| Formula | Method | Hole barrier from TiO2 into NaInSe2 [eV] |
|---|---|---|
| P42/mnm TiO2(100) on R-3m NaInSe2(10-14) | ML-r²SCAN+rVV10 with HSE06 band edges | -2.3 |